# Neural-network predictions for materials that may not exist

At the ML-r2SCAN meta-GGA level, a NbGa3 electrode on a-Al2O3 (remark: a learned potential made the glass) shows a unrelaxed work of separation of 0.74 J/m².

According to ML-r2SCAN meta-GGA, crystalline VNb on amorphous Al2O3 with 4.5 O/nm² between them (remark: a learned potential made the glass) has a unrelaxed work of separation of 2.33 J/m².

According to ML-r2SCAN meta-GGA, largely disordered Sc3Pt on amorphous ZrO2 (remark: a learned potential made the glass) has a unrelaxed work of separation of 4.88 J/m².

According to ML-r2SCAN meta-GGA, a largely disordered LaW electrode on a-Al2O3 (remark: a learned potential made the glass) has a unrelaxed work of separation of 3.49 J/m².

At the ML-r2SCAN meta-GGA level, a Ba3Ni electrode on a-HfSiO4, interfacial oxygen 7 nm⁻² (remark: a learned potential made the glass) shows a unrelaxed work of separation of 2.29 J/m².

According to ML-r2SCAN meta-GGA, a Ru3Pd electrode on a-HfO2 (remark: a learned potential made the glass) has a unrelaxed work of separation of 1.63 J/m².

According to ML-r2SCAN meta-GGA, a crystalline ReTaC2 electrode on a-ZrO2 (remark: a learned potential made the glass) has a unrelaxed work of separation of 1.98 J/m².

At the ML-r2SCAN meta-GGA level, crystalline W3AgN4 on amorphous HfO2 (remark: a learned potential made the glass) shows a unrelaxed work of separation of 1.43 J/m².